Estimated by a model fitted to DFT

ML-estimated HSE06 gives a nearest-neighbor pair of substitutional Te on the N sublattice and Lu substituting for Si in beta-Si3N4 a binding energy associated with Lu_Si(-1) + Te_N(+1) → Lu_Si–Te_N(0) of 1.03 eV.

surrogate HSE06 gives In on B's site next to O on N's site in BN [F-43m] a defect-pair binding energy for In_B(0) + O_N(+1) → In_B–O_N(+1) of 0.83 eV.

ML-predicted HSE06 gives the W_C substitutional defect next to As substituting for C in diamond (remark: shallow levels aren't counted) an energy of the +3/+2 transition below the conduction band bottom of 4.23 eV.

surrogate HSE06 predicts that P_O with a neighbouring V_O with charge +3 in θ-Al2O3 has an activation energy for migration of 2.44 eV.

ML-estimated HSE06 gives Ca on La's site next to Na on Al's site in rhombohedral LaAlO3 a binding energy evaluated at the valence band's top of 0.63 eV.

estimated HSE06 predicts that a nearest-neighbor pair of Hf at a Ga site and substitutional Fe on the Ga sublattice in beta-Ga2O3 [C2/m] has a pair binding energy (Fe_Ga(0) + Hf_Ga(+1) → Fe_Ga–Hf_Ga(+1)) of 0.06 eV.

ML-predicted HSE06 predicts that a single K interstitial and substitutional Zn on the Ga site side by side in wurtzite GaN [P63mc] has a binding energy (Fermi level at the valence band's top) of 0.38 eV.

surrogate HSE06 predicts that a complex of an Y_Ti substitution and a Na atom at an interstitial site in anatase TiO2 [I41/amd] (remark: shallow levels aren't counted) has a ε(+2/+1) above the valence band maximum of 0.85 eV.

estimated HSE06 gives S on Ge's site next to interstitial Li in diamond-cubic Ge a binding energy (positive if they attract) (S_Ge(0) + Li_i(+1) → S_Ge–Li_i(+1)) of 0.61 eV.

surrogate HSE06 predicts that the nearest-neighbour pair of an empty Ge lattice site and the Ge vacancy in quartz-type GeO2 (remark: shallow levels aren't counted) has a charge transition level (0/-1) below the conduction band minimum of 2 eV.

surrogate HSE06 gives the vanadium interstitial complexed with a substitutional boron dopant in diamond cubic elemental silicon a pair binding energy (positive if bound) for (B_Si-vanadiumᵢ)× from B_Si′ + vanadiumᵢ• of 0.56 eV.

ML-predicted r2SCAN predicts that Fe on interstitial sites in the +2 charge state in zinc-blende ZnTe has a rate-limiting migration barrier of 0.58 eV.

surrogate r2SCAN predicts that Br migration by the interstitial mechanism in YF3 [Pnma] (orthorhombic, charge +1) has a diffusion barrier of 0.89 eV.

ML-predicted HSE06 gives the Ca_Si substitutional defect adjacent to the Na_i defect in α-quartz SiO2 (remark: shallow levels aren't counted) a E(+2/+1) − E_VBM of 0.33 eV.

ML-HSE06 predicts that Ga on C's site next to S on C's site in 4H-SiC [P63mc] has a binding energy (attraction positive) for Ga_C(-1) + S_C(+1) → Ga_C–S_C(0) of 0.53 eV.

ML-estimated HSE06 predicts that one Na atom in an interstitial position paired with the V_N defect at nearest-neighbour distance in wurtzite AlN (remark: shallow levels aren't counted) has a thermodynamic charge transition level (+4/+2) from the valence band of 0.32 eV.

ML-predicted HSE06 gives aluminum on the hafnium site next to a Be_i interstitial in monoclinic HfO2 a fixed-charge binding energy for Al_Hf(-1) + Be_i(+2) → Al_Hf–Be_i(+1) of 1.47 eV.

ML-r2SCAN predicts that H on interstitial sites with charge -1 in bulk 2H-MoS2 has an energy barrier for diffusion (excluding formation) of 0.72 eV.

ML-r2SCAN gives interstitial Re [+3] in ZrO2 [P21/c] (monoclinic) a migration energy of 3 eV.

ML-estimated HSE06 gives diffusing Si interstitials carrying total charge +4 in zinc-blende BAs a long-range migration barrier of 2.57 eV.

surrogate r2SCAN predicts that indium hopping via vacancies in Ta [Im-3m] (bcc, on Ta's site, paired with a vacancy of Ta) has a migration barrier of 0.98 eV.

estimated HSE06 predicts that a nearest-neighbor pair of manganese substituting for zirconium and a lithium atom occupying a hafnium site in Hf0.5Zr0.5O2 in hafnia's polar orthorhombic form, with Hf and Zr in alternate (001) planes (remark: shallow levels aren't counted) has a -5/-6 level relative to the VBM of 5.1 eV.

ML-HSE06 gives B on Sn's site next to B on Sn's site in romarchite (SnO) a binding energy with the Fermi level at the valence band's top of 0.54 eV.

estimated HSE06 predicts that the nearest-neighbour pair of one Fe atom in place of a host Si atom and Zr on the Si sublattice in HfSiO4 [I41/amd] (remark: shallow levels aren't counted) has a transition level above valence band (+2/+1) of 0.53 eV.